Crystal & Space group & Case & Theory & Remark & Result \\
\hline
Ra$_{2}$TeS & R-3m & - & ML-hybrid DFT (HSE06) & - & estimated band gap 2.59 eV \\
amorphous SiO2/HfO2 with an oxide layer of 75% Cs and 25% Ti & - & - & ML-DFT (r2SCAN) & a learned potential made the glass; this method failed a lab check; the HfO2 is largely crystalline & threshold shift -1.722 V \\
In$_{3}$SnBi intermetallic & C2/m & (100) slab & ML-r²SCAN+rVV10 & - & work function 4.10 eV \\
Nb6C5 on AlGaN2(0001) & - & - & ML-DFT (r2SCAN) & - & interface energy 0.08 J/m² \\
AlSiTeO$_{x}$ glass (Al:Si:Te = 69:25:6) & - & - & ML-r²SCAN+rVV10 & a learned potential made the glass & density 3.14 g/cm³ \\
titanium silicon tantalum oxide glass (Si/(Ti+Si+Ta) = 0.17, Ta/(Ti+Si+Ta) = 0.05) & - & - & ML-r²SCAN with HSE06's shift & a learned potential made the glass; this method failed a lab check & estimated Tauc gap 4.14 eV \\
Si$_{0.456}$B$_{0.291}$N$_{0.253}$:H glass (21 at.% H, mass density 2.124 g cm⁻³) & - & - & ML-r²SCAN+rVV10 & a learned potential made the glass & formation energy -0.25 eV/atom \\
hexagonal Zr$_{2}$InN(0001)/monoclinic HfO$_{2}$(10-1) junction & - & - & ML-r²SCAN+rVV10 & this method failed a lab check & work of separation 2.16 J/m² \\
Sb$_{2}$SiSe$_{5}$ & P-3m1 & - & ML-r²SCAN+rVV10 & - & bulk modulus 35.7 GPa \\
GaN channel with an amorphous Sc$_{0.7}$Si$_{0.3}$N$_{1.1}$ dielectric & - & - & ML-r²SCAN with hybrid band edges & a learned potential made the glass; this method failed a lab check & electron barrier 0.78 eV \\
zirconium rhenium nitride Zr$_{2}$Re$_{7}$N$_{14}$ & Amm2 & (011) slab & ML-DFT (r2SCAN) & - & surface energy 2.00 J/m² \\
Ga$_{0.75}$Al$_{0.25}$As/In$_{0.1875}$Al$_{0.5}$Ga$_{0.3125}$As$_{0.4375}$P$_{0.5625}$ heterojunction, strained to Ge (110) & - & - & ML-HSE06 + SOC & this method failed a lab check & electron barrier from the first layer into the second 0.03 eV \\
cobalt copper arsenide CoCuAs$_{2}$ & P4/nmm & - & ML-DFT (r2SCAN) & - & formation energy -0.03 eV per atom \\
rubidium zinc chloride RbZnCl$_{3}$ & Pnma & - & ML-r²SCAN+rVV10 & without LO-TO splitting & highest zone-center phonon frequency 314 cm⁻¹ \\
iridium gold antimonide IrAu$_{2}$Sb$_{6}$ & P-31m & - & ML-r²SCAN+rVV10 & - & formation energy -0.11 eV per atom \\
Pa6Cu2Sn4Te3S6O12 & R3 & - & ML-r²SCAN+rVV10 & - & estimated band gap 0.82 eV \\
crystalline PtTa on amorphous ZrO2 with 2 O/nm² between them & - & - & ML-DFT (r2SCAN) & a learned potential made the glass & unrelaxed work of separation 3.91 J/m² \\
Tl(0001)/NaCl(001) stack & - & - & ML-r²SCAN+rVV10 & this method failed a lab check & work of separation 0.26 J/m² \\
amorphous Sb51Mg26Al19Y4 oxide & - & - & ML-DFT (r2SCAN) & a learned potential made the glass & estimated gap with tail states 2.92 eV \\
silicon germanium titanium oxide glass (Ge/(Si+Ge+Ti) = 0.36, Ti/(Si+Ge+Ti) = 0.17) & - & - & ML-r²SCAN+rVV10 & a learned potential made the glass & density 2.90 g/cm³ \\
titanium vanadium nitride TiV$_{2}$N$_{3}$ & Immm & - & ML-DFT (r2SCAN) & - & formation energy -1.49 eV per atom \\
I4/mmm Sr2ZnN2(001) on P3221 SiO2(10-11), fit 2 & - & - & ML-r²SCAN+rVV10 & this method failed a lab check & work of separation 2.37 J/m² \\
TiPt8 on ZnO(000-1) & - & - & ML-r²SCAN with HSE06 band edges & this method failed a lab check & electron barrier 0.30 eV \\
Na3Mg(CO3)(SbO4) & P-1 & - & ML-DFT (r2SCAN) & - & static dielectric constant 8.1 \\